ML estimates for known or invented materials (not first-principles results):

formula; theory; Schottky barrier height for electrons [eV]
Ce(111) on MgO(110) (rock salt structure); ML-r2SCAN+rVV10 with HSE06 band edges; 2.17
V(110) on ZnO(112̄0) (wurtzite structure); ML-r2SCAN+rVV10 with HSE06 band edges; -0.31
Sn(100) on SnO2(100) (rutile structure); ML-r2SCAN+rVV10 with HSE06 band edges; -0.66
Y(0001) on LiAlO2(100) (γ-LiAlO2 structure); ML-r2SCAN+rVV10 with HSE06 band edges; 1.31
TiAl(101) on ZrSiO4(100) (zircon structure); ML-r2SCAN+rVV10 with HSE06 band edges; 1.66
Cu3Au(111) on LiCl(110) (rock salt structure); ML-r2SCAN+rVV10 with HSE06 band edges; 4.08
Ir(111) on SrSnO₃(001) (orthorhombic perovskite structure); ML-r2SCAN+rVV10 with HSE06 band edges; 0.73
Rh(001) on Li₂SiO₃(100) (lithium metasilicate structure); ML-r2SCAN+rVV10 with HSE06 band edges; 3.35
Pt(001) on MgAl₂O₄(001) (spinel structure); ML-r2SCAN+rVV10 with HSE06 band edges; 3.98
Ni(001) on Ta₂O₅(111) (B-type pentoxide structure); ML-r2SCAN+rVV10 with HSE06 band edges; 1.11
Au(001) on Bi₂O₃(1̄01) (bismite structure); ML-r2SCAN+rVV10 with HSE06 band edges; 1.91
Mg(0001) on CeO2(111) (fluorite structure); ML-r2SCAN+rVV10 with HSE06 band edges; 0.72
Cd(0001) on BaWO₄(101) (scheelite structure); ML-r2SCAN+rVV10 with HSE06 band edges; 2.48
Pt(001) on Y₂Si₂O₇(110) (thortveitite structure); ML-r2SCAN+rVV10 with HSE06 band edges; 3.18
CuZn(110) on LiF(001) (rock salt structure); ML-r2SCAN+rVV10 with HSE06 band edges; 6.29
Pd(111) on NaCl(110) (rock salt structure); ML-r2SCAN+rVV10 with HSE06 band edges; 3.08
Zn(0001) on HfO₂(111) (baddeleyite structure); ML-r2SCAN+rVV10 with HSE06 band edges; 1.50
Pb(111) on MgF2(101) (rutile structure); ML-r2SCAN+rVV10 with HSE06 band edges; 2.65
Re(0001) on Si2N2O(010) (sinoite structure); ML-r2SCAN+rVV10 with HSE06 band edges; 4.10
Pd(111) on MgTiO₃(0001) (ilmenite structure); ML-r2SCAN+rVV10 with HSE06 band edges; 2.81
Ir(111) on Ta₂O₅(110) (B-type pentoxide structure); ML-r2SCAN+rVV10 with HSE06 band edges; 2.27
Ag(111) on CeO₂(111) (fluorite structure); ML-r2SCAN+rVV10 with HSE06 band edges; 0.84
Mo(110) on SnO2(100) (rutile structure); ML-r2SCAN+rVV10 with HSE06 band edges; -0.50
Ni(001) on BaWO₄(101) (scheelite structure); ML-r2SCAN+rVV10 with HSE06 band edges; 2.21
Cu(001) on Li₂O(111) (antifluorite structure); ML-r2SCAN+rVV10 with HSE06 band edges; 4.61
Sb(0001) on NaF(110) (rock salt structure); ML-r2SCAN+rVV10 with HSE06 band edges; 4.53
Bi(0001) on ZnGa₂O₄(001) (spinel structure); ML-r2SCAN+rVV10 with HSE06 band edges; 1.04
Pt(111) on MgGa₂O₄(001) (spinel structure); ML-r2SCAN+rVV10 with HSE06 band edges; 2.35
Ru(0001) on MgF₂(100) (rutile structure); ML-r2SCAN+rVV10 with HSE06 band edges; 3.03
Hf(0001) on YVO₄(110) (zircon structure); ML-r2SCAN+rVV10 with HSE06 band edges; 0.33
Al(111) on MgGa₂O₄(001) (spinel structure); ML-r2SCAN+rVV10 with HSE06 band edges; 0.73
Sn(100) on BaSO₄(100) (baryte structure); ML-r2SCAN+rVV10 with HSE06 band edges; 3.24